# Output of a DFT surrogate for known or invented materials (not calculations)

Calculations on Cl6Li2MnSn [R3, No. 146] with ML-r²SCAN+U+rVV10 shifted to the HSE06 gap yield a refractive index for 589 nm light polarised parallel to the c-axis of 2.0.